# Properties predicted by machine learning for real and hypothetical materials (not calculations)

compound; symmetry; method; shear modulus G [GPa]
orthorhombic LaMnThOsO₇; Imm2; ML-r2SCAN+U; 66